Compound  Space group  Method  Interband contribution to ε_2 at 0.5 eV
HfRhPdSr  C2/m, monoclinic  ML-r2SCAN  51
Ba3In2Ge4Rh3Au12  R-3m  ML-r2SCAN  64
Y3Rh2PdIn3  P-62m  ML-r2SCAN  78
ThAl8Pd5Au2  F-43m, cubic  ML-r2SCAN  70
SrLa2MgAu4  R-3m, rhombohedral  ML-r2SCAN  81
ZrCuSi2  P4/mmm, tetragonal  ML-r2SCAN  36.2
AuGeSb2  I-42d  ML-r2SCAN+rVV10  22.3
Y2PdZn2  C2/c, monoclinic  ML-r2SCAN  92
MnPtSi  P6_3/mmc, hexagonal  ML-r2SCAN  31.0
Zn2In3  Fdd2, orthorhombic  ML-r2SCAN  201
YCu6O8I  Fm-3m, cubic  ML-r2SCAN  11.6
YPdMg3  P2_1/m, monoclinic  ML-r2SCAN  90
SrCo4W  P31m, trigonal  ML-r2SCAN  54
Mg4PdIr2  R-3m, rhombohedral  ML-r2SCAN  48
Ba6ThZr3Ag6  C2/m, monoclinic  ML-r2SCAN  57
Al3Sc4Co4  C2/m  ML-r2SCAN  57